Crystal; Symmetry; Theory; Shear modulus μ [GPa]
TiFePt2; #123; ML-DFT (r2SCAN); 116
Mg3Be4As4O; P31c; ML-r2SCAN+rVV10; 63